{"formula": "Ni4Si3B(30-32) surface", "sg": "P-62m", "xc": "ML-r²SCAN", "surface energy per unit area [J m-2]": 1.7}
{"formula": "V2In4PdPt(001) surface", "sg": "Cmcm", "xc": "ML-r²SCAN", "electron work function [eV]": 4.3}
{"formula": "Tl2Au4Se3", "sg": "P1", "case": "at 300 K", "xc": "ML-r²SCAN", "lattice thermal conductivity κ_l in the absence of isotopic disorder [W/m-K]": 0.4}
{"formula": "Sr2Mg2As3", "sg": "C2/m", "xc": "ML-r2SCAN+rVV10", "formation energy per atom [eV per atom]": -1.2}
{"formula": "P4/nmm PrOI(001) on Fm-3m Cs2SnCl6(111)", "xc": "ML-r2SCAN+rVV10 with HSE06 band edges", "remark": "4f levels left out", "VBO (PrOI − Cs2SnCl6) [eV]": 1.2}
{"formula": "Pt(111) [Fm-3m]/Al(100) [Fm-3m]", "xc": "ML-r2SCAN+rVV10", "remark": "this method failed a lab check", "W_sep [J m-2]": 5.2}
{"formula": "amorphous Si61Al21Y11Ti7 oxynitride with 28% N", "xc": "an ML model of a learned potential", "mass density ρ_m [g/cm^3]": 3.0}
{"formula": "Si0.42Ta0.29La0.29O2 glass", "xc": "an ML model of a learned potential", "mass density ρ_m [g/cm^3]": 5.2}
{"formula": "MgZn2O3", "sg": "Cc", "xc": "ML-r²SCAN", "static dielectric constant": 8}
{"formula": "HfZn8(0001) surface", "sg": "P3m1", "xc": "ML-BEEF-vdW, on RPBE's structures", "ΔE_CO* (BEEF-vdW) [eV]": -0.7}
{"formula": "ordered Ga0.5Sc0.5N", "sg": "Pna2_1", "xc": "ML-r²SCAN", "κ_L (avg., isotopically pure, 300 K, r2SCAN-BTE) [W/m-K]": 34}
{"formula": "Ca4Au5Ge3", "sg": "P-6m2", "xc": "ML-r²SCAN", "intraband plasma frequency [eV]": 3.8}
{"formula": "Zn24Lu24AsO24N23", "sg": "Cm", "xc": "ML-r²SCAN", "formation energy per atom [eV per atom]": -1.9}
{"formula": "RbCa2ReN4", "sg": "Pmn2_1", "xc": "ML-r²SCAN", "formation energy per atom [eV per atom]": -0.9}
{"formula": "LaTaO4", "sg": "I41/amd", "case": "(100) surface, from the bulk band edges", "xc": "ML-r²SCAN", "VBM depth below vacuum [eV]": 7.6}
{"formula": "amorphous Y47N30C23 at 2.855 g/cm³", "xc": "ML-r2SCAN+rVV10", "remark": "a learned potential made the glass", "Young's modulus [GPa]": 148}
{"formula": "RuAl(110) on O-ended PtCoO2(0001) (delafossite structure)", "xc": "ML-r2SCAN+rVV10", "remark": "this method failed a lab check", "W_sep [J m-2]": 3.6}
{"formula": "Cd2GeSiAs4", "sg": "I-4", "case": "In on Cd's site", "xc": "ML-r2SCAN+rVV10 with HSE06 band edges", "remark": "further charges may be stable", "ε(1+/0) − E_v [eV]": 1.0}
{"formula": "NaPO3", "sg": "P-1", "case": "chlorine on the oxygen site, in the growth that favours it most", "xc": "ML-r2SCAN with HSE06 band edges", "remark": "further charges may be stable", "defect formation energy with E_F halfway between the VBM and CBM [eV]": 1.8}
{"formula": "stack of two NiGa2O2Se2 monolayers", "xc": "ML-r2SCAN+rVV10", "remark": "this method failed a lab check", "work of separation W_sep [J m-2]": 0.30}
{"formula": "Sc6Cu3Bi4H5I2O20", "sg": "P-6m2", "xc": "ML-r²SCAN", "electronic contribution to the dielectric constant from r2SCAN": 5.3}
{"formula": "K2NaScF6", "sg": "Fm-3m", "xc": "ML-r2SCAN+rVV10", "m_h [m_0]": 6}
{"formula": "Rb4Hf2Au2O9", "sg": "Fdd2", "xc": "ML-r²SCAN", "estimated band gap [eV]": 2.3}
{"formula": "TiZrSn2", "sg": "Pmc21", "xc": "ML-r²SCAN", "estimated band gap [eV]": 0.0}